formula & functional & remark & CBO (second layer − the first layer) [eV] \\
\hline
Ba0.5Ca0.5Zr0.75Sn0.25O3/Sr0.5Pb0.5Hf0.75Sn0.25O3 on K0.5Ag0.5NbO3(001) & an ML model of a dielectric-dependent hybrid + SOC & this method failed a lab check & -0.7 \\